Surrogate-model predictions

formula  theory  remark  work of separation W_sep [J/m2]
Fm-3m Ag(100) on I-42d CuInS2(110)  surrogate r2SCAN+rVV10  this method failed a lab check: work of separation  1.11
Hf(0001) bonded to Co2Si-type Ni2Si(100)  surrogate r2SCAN+rVV10  this method has passed no lab check, and failed one on pairs that react  4.28
Ba(110) bonded to Sr-ended orthorhombic perovskite-type SrZrO3(010)  surrogate r2SCAN+rVV10  this method failed a lab check: a work of adhesion's change between two substrates  0.82
α2-Ti3Al(10-10)/tetragonal NbPd3(112) interface  surrogate r2SCAN+rVV10  -  4.35
hexagonal CuAlO2(10-10)/cubic BaSnO3(100) interface  surrogate r2SCAN+rVV10  -  1.28
cubic LaPd3(110)/orthorhombic Mo2C(101) interface  surrogate r2SCAN+rVV10  -  3.36
zircon-type ZrSiO4(100)/trigonal Sm2O2S(0001) interface  surrogate r2SCAN+rVV10  -  1.65
cubic CoSi2(111)/α2-Ti3Al(0001) interface  surrogate r2SCAN+rVV10  -  3.93
zinc-blende ZnTe(100)/tetragonal CaHCl(001) interface  surrogate r2SCAN+rVV10  -  0.17
fluorite-type NiSi2(111)/cubic Rb2Se(110) interface  surrogate r2SCAN+rVV10  this method failed a lab check: work of separation  0.67
Fd-3m LuRh2(110) on P63/mmc Sr(0001)  surrogate r2SCAN+rVV10  -  2.57
L12 VIr3(100)/cubic TiW(111) [bcc (111)] interface  surrogate r2SCAN+rVV10  -  5.77
I4/mmm TiAl3(112) on P63mc ZnO(10-10)  surrogate r2SCAN+rVV10  this method failed a lab check: work of separation  1.91
orthorhombic BaZnF4(010)/rhombohedral Ca2PI(10-14) interface  surrogate r2SCAN+rVV10  -  0.72
orthorhombic CaNb2O4(100)/defect chalcopyrite ZnIn2Se4(100) interface  surrogate r2SCAN+rVV10  -  1.28
trigonal Li2ZrF6(10-10)/orthorhombic Ca2Si(001) interface  surrogate r2SCAN+rVV10  -  0.51
zircon-type ZrSiO4(110)/tetragonal RbAgO(110) interface  surrogate r2SCAN+rVV10  -  0.44
P42/mnm CoGa3(100) on Pnma BaCeO3(010)  surrogate r2SCAN+rVV10  this method failed a lab check: work of separation  1.42
orthorhombic PtSi(101)/hexagonal WB2(0001) interface  surrogate r2SCAN+rVV10  -  4.32
P63/mmc NiSb(10-10) on P6/mmm CoSn(20-21)  surrogate r2SCAN+rVV10  -  1.56
β′-NbRu(111)/bcc W(110) interface  surrogate r2SCAN+rVV10  -  5.27
Pm-3m SrMg(110) on P42/mnm MnF2(100)  surrogate r2SCAN+rVV10  this method failed a lab check: work of separation  2.12
I4/mcm TiSb2(101) on Fm-3m CaO(100)  surrogate r2SCAN+rVV10  this method failed a lab check: work of separation  0.84
monoclinic HfTe3(001)/fcc Pd(111) interface  surrogate r2SCAN+rVV10  -  1.86